Output of a DFT surrogate for possibly hypothetical materials:

At the ML-r²SCAN level, CaBON [C2/c] (at 300 K) shows an isotopically pure lattice thermal conductivity of 4.0 W/(m K).
According to ML-r²SCAN, ScAl(BO3)2 [R-3] (at 300 K) has an isotopically pure lattice thermal conductivity of 21.1 W/(m K).
At the ML-r2SCAN+rVV10 level, CaAlLaTe4 [I-4] (at 300 K) shows an isotopically pure lattice thermal conductivity of 0.59 W/(m K).
According to ML-r2SCAN+D4, Cd3AgAs6S6Br [P-1] (temperature: 300) has a mean lattice thermal conductivity with one isotope of each element at 300 K by the Boltzmann equation in r2SCAN of 0.67 W/(m K).
At the ML-r2SCAN+rVV10 level, AgInCr4S8 [F-43m] (at 300 K) shows an isotopically pure lattice thermal conductivity of 8.3 W/(m K).
According to ML-r²SCAN, GdSb3O9 [C2/m] (at 300 K) has an isotopically pure lattice thermal conductivity of 8.7 W/(m K).
According to ML-r2SCAN+rVV10, ordered CaTe0.5Se0.5 [P-1] (at 300 K) has an isotopically pure lattice thermal conductivity of 5.3 W/(m K).
At the ML-r²SCAN level, Mg2In4SeS7 [Cm] (at 300 K) shows an isotopically pure lattice thermal conductivity of 3.3 W/(m K).
According to ML-r²SCAN, Sr2CuCrO3S [P4/nmm] (at 300 K) has an isotopically pure lattice thermal conductivity of 2.49 W/(m K).
According to ML-r²SCAN, Rb2MgCl4 [Pbam] (at 300 K) has an isotopically pure lattice thermal conductivity of 0.86 W/(m K).
At the ML-r²SCAN level, Pr8Sc3In3Ga10O36 [P4/mmm] (temperature: 300) shows a mean lattice thermal conductivity with one isotope of each element at 300 K by the Boltzmann equation in r2SCAN of 3.4 W/(m K).
According to ML-r2SCAN+U, YFeTeS6 [P-31c] (at 300 K) has an isotopically pure lattice thermal conductivity of 2.72 W/(m K).
According to ML-r2SCAN+rVV10, Na3SbTe4 [Pnma] (temperature: 300) has a mean lattice thermal conductivity with one isotope of each element at 300 K by the Boltzmann equation in r2SCAN of 0.33 W/(m K).
According to ML-r2SCAN+rVV10, TlYS2 [P63/mmc] has a mean lattice thermal conductivity with one isotope of each element at 300 K by the Boltzmann equation in r2SCAN of 2.07 W/(m K).
At the ML-r²SCAN level, Ba8MoSi2O14 [C2] (at 300 K) shows an isotopically pure lattice thermal conductivity of 0.95 W/(m K).
At the ML-r²SCAN level, AuScO2 [R-3m] (temperature: 300) shows a mean lattice thermal conductivity with one isotope of each element at 300 K by the Boltzmann equation in r2SCAN of 18.2 W/(m K).